InNi₂Si₂N [I4/mmm, #139] by ML-r2SCAN → reflectance R(λ_dip) 37 %
V2In2Ga2Cu [Cmmm] by ML-r2SCAN → reflectance R(λ_dip) 50 %
Ge6PtIr [Cmmm] by ML-r2SCAN → reflectance R(λ_dip) 50 %
Hf₃Ta₂N₄ [Imma, #74] by ML-r2SCAN → reflectance R(λ_dip) 50 %